Surrogate-model predictions

| crystal | case | method | remark | result |
|---|---|---|---|---|
| w-AlN | Mn in place of one Al atom beside substitutional Li on the Al sublattice | surrogate HSE06 | shallow levels aren't counted | +2/+1 charge-state transition energy above the VBM 0.15 eV |
| 4H-SiC | substitutional S on the C sublattice diffusing with a C vacancy carrying total charge 0 | surrogate r2SCAN | - | energy barrier for diffusion (excluding formation) 3.89 eV |
| monoclinic ZrO2 | Ta on Zr's site next to interstitial Na | ML-HSE06 | shallow levels aren't counted | +2/+1 ionization level above the VBM 4.34 eV |
| α-Al2O3 | I_O substitution beside Cu substituting for Al | surrogate HSE06 | shallow levels aren't counted | thermodynamic charge transition level (+1/0) from the valence band 1.89 eV |